# Predictions of a model fitted to DFT for possibly hypothetical materials

ML-r2SCAN run on Sn2AgPtBa in P4/nmm finished: R(633 nm) = 59.8 %
ML-r2SCAN run on Ga2Cu2Hf in Pmmn finished: R(633 nm) = 53.1 %
ML-r2SCAN run on Au3Ga4AlMg4 in Pmma finished: R(633 nm) = 65.6 %
ML-r2SCAN+rVV10 run on Cu3Sn3Te20P2Au2 in Amm2 finished: R(633 nm) = 55.6 %
ML-r2SCAN run on In4Ca in C2/m finished: R(633 nm) = 66.5 %
ML-r2SCAN run on Ir4CoSr2Ge3 in P-4m2 finished: R(633 nm) = 53.5 %
ML-r2SCAN run on Cr2FeAg9 in P4/mmm finished: R(633 nm) = 73.8 %
ML-r2SCAN run on Ru5V2SiB2 in P4/mbm finished: R(633 nm) = 58.3 %